compound	symmetry	system	theory	result
ScTi5As6 (scandium titanium arsenide)	Immm	-	ML-r2SCAN	density of states at the Fermi level 0.562 per eV per atom
Ti2Rh3Zn	P-3m1	-	ML-r2SCAN	elastic constant C13 141 GPa
Pd2V2O7	C2/c	(001) surface	ML-r2SCAN	ESS − EV (filled surface states) 0.166 eV
Pd-Ag-Au compound Pd2AgAu5	Pbam	-	ML-r2SCAN	ħω_p,min 5.87 eV